Machine-learning estimates for possibly hypothetical materials:

[ML-r2SCAN meta-GGA] TaPd4Rh5 [Cmmm]: formation enthalpy = -0.19 eV per atom